These calculated values have been blurred a little, so none is exact

According to approximate HSE06, Nb at a site normally held by Zr directly beside Ca occupying one Zr site in monoclinic ZrO2 (remark: the host may rearrange around Ca_Zr–Nb_Zr(+1)) has a transition level above valence band (+1/-1) of 0.84 eV.